Surrogate-model predictions

| crystal | method | remark | work of separation [J m⁻²] |
|---|---|---|---|
| P63/mmc Sr(0001) on Pnma IrSi(101) | surrogate r²SCAN+rVV10 | - | 2.3 |
| TaRu(101) (P4/mmm)/TiSb2(110) (I4/mcm) | surrogate r²SCAN+rVV10 | - | 3.2 |
| Hf2S(0001) (P6_3/mmc)/MoB2(10-14) (R-3m) | surrogate r²SCAN+rVV10 | - | 4.3 |
| Sn(100) (I4_1/amd)/ZrIr3(111) (Pm-3m) | surrogate r²SCAN+rVV10 | - | 2.9 |
| ZnSnP2(110) (I-42d)/LaOF(100) (P4/nmm) | surrogate r²SCAN+rVV10 | - | 1.3 |
| NiB(111) (Cmcm)/Si(111) (Fd-3m) | surrogate r²SCAN+rVV10 | this method failed a lab check: work of separation | 2.5 |
| NdS(100) (Fm-3m)/TaNi2(001) (I4/mmm) | surrogate r²SCAN+rVV10 | - | 2.1 |
| Fd-3m C(110) on Immm CsO(011) | surrogate r²SCAN+rVV10 | - | 0.6 |
| As(0001) (R-3m)/RhTe(10-10) (P6_3/mmc) | surrogate r²SCAN+rVV10 | - | 0.4 |
| Pm-3m TmIn3(110) on Fd-3m C(100) | surrogate r²SCAN+rVV10 | this method failed a lab check: work of separation | 3.6 |
| Ti2O3(0001) (R-3c)/LuMg(100) (Pm-3m) | surrogate r²SCAN+rVV10 | - | 2.5 |
| Nb3Sn(110) (Pm-3n)/Ga2O3(01-12) (R-3c) | surrogate r²SCAN+rVV10 | this method failed a lab check: work of separation | 3.3 |
| Fe(110) (Im-3m)/InSe(0001) (R3m) | surrogate r²SCAN+rVV10 | this method failed a lab check: work of separation | 1.1 |
| Hf(10-10) (P6_3/mmc)/ScAlN2(010) (Pmc2_1) [wurtzite (10-10)] | surrogate r²SCAN+rVV10 | this method failed a lab check: work of separation | 3.8 |
| P6222 NbSi2(0001) on Pa-3 CuS2(100) | surrogate r²SCAN+rVV10 | - | 1.7 |
| Be(0001) coating on WB(112) (α-MoB type) | surrogate r²SCAN+rVV10 | this method has passed no lab check, and failed one on pairs that react | 3.5 |